Machine-learning estimates:

When CsYSiS4 (space group Amm2) is calculated with ML-r2SCAN+rVV10, the effective mass (holes) is 1.54 m0.
When GdTiNbO6 (gadolinium titanium niobate) (space group Cm) is calculated with ML-r2SCAN, the effective mass (holes) is 3.2 m0.
When RuSeS (space group P21) is calculated with ML-r2SCAN+rVV10, the effective mass (holes) is 1.48 m0.
When Bi2AgYO5 (space group Cmc21) is calculated with ML-r2SCAN+rVV10, the effective mass (holes) is 2.36 m0.
We ran ML-r2SCAN+rVV10, without spin-orbit coupling, averaged at 300 K, over all directions on PbScS3 (space group R-3) and found that its avg. mh* is 0.90 m0.
When IrK2Cl4F2 (space group C2/m) is calculated with ML-r2SCAN+rVV10, the effective mass (holes) is 3.7 m0.
We ran ML-r2SCAN+U on PuMnCd2O6 (space group R-3) and found that its effective mass (holes) is 1.77 m0.
We ran ML-r2SCAN+U on Co3Lu2Si3O12 (space group Ia-3d) and found that its effective mass (holes) is 7.3 m0.
When PbSiAt4 (space group P2/m) is calculated with ML-r2SCAN+rVV10, the effective mass (holes) is 0.72 m0.
We ran ML-r2SCAN+rVV10 on C12H22O6Pb (space group P-1) and found that its effective mass (holes) is 6.3 m0.
When Bi4Ni4Th2K2S15 (space group P42/m) is calculated with ML-r2SCAN+rVV10, the effective mass (holes) is 3.12 m0.
We ran ML-r2SCAN+U on NiMo2O7 (space group I41/amd) and found that its effective mass (holes) is 4.7 m0.